Machine-learning estimates, not calculations

1. P63/mmc Pm(0001) on Fm-3m K2Te(111): surrogate r2SCAN+rVV10 (remark: this method failed a lab check: work of separation) work of separation 0.53 J/m²
2. orthorhombic CaH$_{2}$(100) on monoclinic InTaO$_{4}$(11$\bar{1}$): surrogate r2SCAN+rVV10 work of separation 1.75 J/m²
3. CuAu(101) coating on delafossite-structured PdCoO$_{2}$(01$\bar{1}$2): surrogate r2SCAN+rVV10 (remark: this method has passed no lab check, and failed one on pairs that react) work of separation 1.8 J/m²
4. hexagonal GaN(11$\bar{2}$0) on cubic Rb$_{3}$AuO(110): surrogate r2SCAN+rVV10 work of separation 0.62 J/m²
5. I4/mmm TiAl3(101) on R-3m B(11-20): surrogate r2SCAN+rVV10 (remark: this method failed a lab check: work of separation) work of separation 3.54 J/m²
6. cubic Cr(100) on cubic HfB$_{12}$(110): surrogate r2SCAN+rVV10 work of separation 5.57 J/m²
7. P-3m1 Ag2BaS2(0001) on R-3m Cs2O(0001): surrogate r2SCAN+rVV10 work of separation 0.37 J/m²
8. Im-3m Ta(110) on Imm2 Cu2GeTe3(121): surrogate r2SCAN+rVV10 work of separation 2.79 J/m²
9. cubic HfN(100) on tetragonal MnIr(112): surrogate r2SCAN+rVV10 work of separation 3.08 J/m²
10. orthorhombic Zr$_{3}$AlN(001) on hexagonal PdTe(10$\bar{1}$0): surrogate r2SCAN+rVV10 work of separation 2.5 J/m²
11. I4/mmm BaO2(001) on Ibam SiSe2(010): surrogate r2SCAN+rVV10 work of separation 0.26 J/m²
12. tetragonal In(101) on tetragonal Th$_{2}$N$_{2}$Te(103): surrogate r2SCAN+rVV10 (remark: this method failed a lab check: work of separation) work of separation 0.8 J/m²
13. orthorhombic Y$_{3}$Ge$_{5}$(001) on tetragonal Cu$_{2}$CdGeSe$_{4}$(001): surrogate r2SCAN+rVV10 (remark: this method failed a lab check: work of separation) work of separation 1.06 J/m²
14. Cu(001) coating on litharge-structured PbO(001): surrogate r2SCAN+rVV10 (remark: this method failed a lab check: a work of adhesion's change between two substrates) work of separation 0.85 J/m²
15. Pm-3n V3Sb(100) on Pnma Ni2Ge(001): surrogate r2SCAN+rVV10 work of separation 4.17 J/m²
16. monoclinic MoTe$_{2}$(001) on orthorhombic Pd$_{3}$S(001): surrogate r2SCAN+rVV10 work of separation 1.36 J/m²
17. tetragonal AgGaS$_{2}$(101) on tetragonal SnF$_{4}$(001): surrogate r2SCAN+rVV10 work of separation 0.24 J/m²
18. cubic KCl(110) on hexagonal LiO(11$\bar{2}$0): surrogate r2SCAN+rVV10 work of separation 0.66 J/m²
19. I4/mcm CuAl2(101) on I4/mmm Pt2Si(100): surrogate r2SCAN+rVV10 work of separation 3.1 J/m²
20. cubic PtAl(110) on monoclinic CuAl(001): surrogate r2SCAN+rVV10 work of separation 3.26 J/m²
21. Fm-3m Co2MnGe(100) on Im-3m Nb(111): surrogate r2SCAN+rVV10 work of separation 4.84 J/m²
22. hexagonal LaSeF(10$\bar{1}$0) on tetragonal Ba$_{3}$TiS$_{5}$(001): surrogate r2SCAN+rVV10 work of separation 0.79 J/m²
23. cubic LuS(100) on cubic BaZrO$_{3}$(100): surrogate r2SCAN+rVV10 (remark: this method failed a lab check: work of separation) work of separation 1 J/m²
24. Pm-3m Ba3SnO(100) on Fm-3m Ni(100): surrogate r2SCAN+rVV10 work of separation 2.32 J/m²